Surrogate-model predictions

bixbyite In2O3, F–Cl defect pair (FO–ClO) by ML-HSE06 => binding energy (positive if they attract) (between neutral defects) -0.27 eV
θ-Al2O3, P–Hf defect pair (PO–HfAl) by ML-predicted HSE06 => binding energy (positive if they attract) (between neutral defects) 3.41 eV
hafnium oxide (HfO2) in Pca21, No. 29, W–Ca defect pair (WHf–CaHf) by estimated HSE06 => binding energy (positive if they attract) (Ca_Hf(-2) + W_Hf(-6) → Ca_Hf–W_Hf(-8)) -1.26 eV
wurtzite AlN, C–Ge defect pair (C_i–Ge_Al) by ML-estimated HSE06 => binding energy (positive if they attract) (Ge_Al(+1) + C_i(+2) → Ge_Al–C_i(+3)) -1.11 eV
beta-Si3N4 in P63/m, Hf on Si's site next to Li on Si's site by estimated HSE06 => binding energy (positive if they attract) (Hf_Si(0) + Li_Si(-3) → Hf_Si–Li_Si(-3)) 0.45 eV
rhombohedral LaAlO3, Si–Cl defect pair (SiAl–ClO) by ML-HSE06 => binding energy (positive if they attract) (Cl_O(+1) + Si_Al(+1) → Cl_O–Si_Al(+2)) -0.08 eV
zinc-blende ZnS in F-43m, Al on Zn's site next to Ti on Zn's site by surrogate HSE06 => binding energy (positive if they attract) (Al_Zn(+1) + Ti_Zn(0) → Al_Zn–Ti_Zn(+1)) 0.14 eV
cuprite (Cu2O), Hf–Br defect pair (HfCu–BrO) by ML-predicted HSE06 => binding energy (positive if they attract) (Fermi level at the valence band's top) -0.41 eV
bixbyite Y2O3, vacancy–Na defect pair (VO–NaY) by estimated HSE06 => binding energy (positive if they attract) (between neutral defects) 7.06 eV
wurtzite ZnO in P63mc, Ga on O's site next to S on O's site by ML-estimated HSE06 => binding energy (positive if they attract) (Ga_O(+1) + S_O(0) → Ga_O–S_O(+1)) 0.52 eV
h-BN, Mn–La defect pair (Mn_i–La_B) by ML-predicted HSE06 => binding energy (positive if they attract) (between neutral defects) 1.61 eV
Si2N2O in Cmc21, No. 36, P–Ba defect pair (PSi–BaSi) by ML-HSE06 => binding energy (positive if they attract) (Ba_Si(-2) + P_Si(+1) → Ba_Si–P_Si(-1)) 2.02 eV
monoclinic ZrO2 in P21/c, No. 14, H–S defect pair (H_i–S_O) by surrogate HSE06 => binding energy (positive if they attract) (S_O(+2) + H_i(+1) → S_O–H_i(+3)) 0 eV
monoclinic Ga2O3, Na–In defect pair (Na_i–In_Ga) by surrogate HSE06 => binding energy (positive if they attract) (between neutral defects) 0.05 eV
zinc-blende AlAs in F-43m, No. 216, Ti–Ti defect pair (TiAl–TiAl) by ML-HSE06 => binding energy (positive if they attract) (Ti_Al(0) + Ti_Al(+1) → Ti_Al–Ti_Al(+1)) 0.16 eV
indium gallium zinc oxide (InGaZnO4) in P2/m, No. 10, Se–Na defect pair (SeO–NaZn), modeled as an ordered alloy by surrogate HSE06 => binding energy (positive if they attract) (Na_Zn(0) + Se_O(+4) → Na_Zn–Se_O(+4)) 2.36 eV
zinc-blende GaAs in F-43m, No. 216, O–Mn defect pair (OAs–MnGa) by ML-estimated HSE06 => binding energy (positive if they attract) (Mn_Ga(-1) + O_As(+1) → Mn_Ga–O_As(0)) 0.94 eV
romarchite (SnO), Na–Ba defect pair (NaSn–BaSn) by ML-estimated HSE06 => binding energy (positive if they attract) (between neutral defects) 0.28 eV
cassiterite (SnO2), Ga–Fe defect pair (GaO–FeSn) by ML-estimated HSE06 => binding energy (positive if they attract) (Fe_Sn(0) + Ga_O(-1) → Fe_Sn–Ga_O(-1)) 0.83 eV
2H-MoS2, Sc–Sc defect pair (ScMo–ScMo) by ML-estimated HSE06 => binding energy (positive if they attract) (between neutral defects) 0.09 eV
cubic InP in F-43m, No. 216, O–Na defect pair (O_i–Na_In) by ML-predicted HSE06 => binding energy (positive if they attract) (Fermi level at mid-gap) 0.3 eV
B1 MgO, I–F defect pair (IO–FO) by ML-estimated HSE06 => binding energy (positive if they attract) (F_O(+1) + I_O(+1) → F_O–I_O(+2)) -0.12 eV
ordered Hf0.5Zr0.5O2 in Pc, No. 7, zirconium–hafnium divacancy (VZr–VHf), modeled as an ordered alloy by surrogate HSE06 => binding energy (positive if they attract) (v_Hf(0) + v_Zr(-1) → v_Hf–v_Zr(-1)) 1.41 eV
wurtzite BeO, K–Ge defect pair (K_i–Ge_Be) by ML-estimated HSE06 => binding energy (positive if they attract) (between neutral defects) 1.89 eV
hexagonal GaN, Cu–Ca defect pair (Cu_i–Ca_Ga) by ML-estimated HSE06 => binding energy (positive if they attract) (Ca_Ga(-1) + Cu_i(+1) → Ca_Ga–Cu_i(0)) 0.89 eV
α-quartz GeO2 in P3121, No. 152, In–F defect pair (InGe–FO) by estimated HSE06 => binding energy (positive if they attract) (between neutral defects) 5.12 eV
4H-SiC in P63mc, Al on Si's site next to Pd on C's site by ML-HSE06 => binding energy (positive if they attract) (Al_Si(-1) + Pd_C(0) → Al_Si–Pd_C(-1)) 0.31 eV
C in Fd-3m, Ge on C's site next to interstitial Cl by ML-predicted HSE06 => binding energy (positive if they attract) (Fermi level at the conduction band's bottom) 0.51 eV
2H-WSe2, Sc–C defect pair (ScW–CSe) by ML-predicted HSE06 => binding energy (positive if they attract) (C_Se(0) + Sc_W(+1) → C_Se–Sc_W(+1)) 0.93 eV
diamond cubic Si in Fd-3m, No. 227, Co–O defect pair (Co_i–O_Si) by estimated HSE06 => binding energy (positive if they attract) (between neutral defects) 1.6 eV
anatase TiO2, H–S defect pair (H_i–S_O) by ML-HSE06 => binding energy (positive if they attract) (S_O(+2) + H_i(+1) → S_O–H_i(+3)) 0.05 eV
cubic CaF2, Ni–K defect pair (Ni_i–K_i) by estimated HSE06 => binding energy (positive if they attract) (K_i(+1) + Ni_i(+1) → K_i–Ni_i(+2)) -0.34 eV